{"formula": "Y2SiO5", "sg": "C2/c", "xc": "ML-HSE06 hybrid DFT", "low-frequency dielectric constant": 10.8}
{"formula": "triclinic Gd₃Am₃Al₂O₁₂", "sg": "P-1", "xc": "ML-r2SCAN+U, with HSE06's ε∞", "low-frequency dielectric constant": 19.7}
{"formula": "orthorhombic ZnCd₃Te₃O", "sg": "Cmcm", "xc": "ML-r2SCAN meta-GGA", "low-frequency dielectric constant": 13.6}
{"formula": "monoclinic RbS₂N₇O₆", "sg": "P2₁", "xc": "ML-r2SCAN meta-GGA", "low-frequency dielectric constant": 4.29}
{"formula": "monoclinic ordered Mg₂.₅Zn₀.₅Sb₂", "sg": "Pm", "xc": "ML-r2SCAN meta-GGA", "low-frequency dielectric constant": 28.2}
{"formula": "tetragonal Zn₄MnSe₅", "sg": "I-4", "xc": "ML-r2SCAN+rVV10, with HSE06's ε∞", "low-frequency dielectric constant": 8.8}
{"formula": "tetragonal Rb₂MgBr₄", "sg": "I4/mmm", "xc": "ML-r2SCAN meta-GGA", "low-frequency dielectric constant": 7.4}
{"formula": "orthorhombic AgBiPdS₃", "sg": "P2₁2₁2₁", "xc": "ML-r2SCAN meta-GGA", "low-frequency dielectric constant": 23.6}
{"formula": "rhombohedral TmBiO₃", "sg": "R-3c", "xc": "ML-HSE06 hybrid DFT", "low-frequency dielectric constant": 44.2}
{"formula": "rhombohedral MgSiF₆", "sg": "R-3", "xc": "ML-r2SCAN meta-GGA", "low-frequency dielectric constant": 4.42}
{"formula": "rhombohedral BaPtF₆", "sg": "R-3", "xc": "ML-r2SCAN and HSE06", "low-frequency dielectric constant": 6.8}
{"formula": "orthorhombic Rb₃Tb₃Zn₅CdTeSe₁₁", "sg": "Cmcm", "xc": "ML-r2SCAN and r2SCAN+rVV10", "low-frequency dielectric constant": 12.3}